Estimated by a model fitted to DFT

crystal; case; functional; complex binding energy for total charge +1 [eV]
m-HfO2; nearest-neighbor pair of a copper atom at an interstitial site and a hafnium vacancy; ML-predicted HSE06; 2.9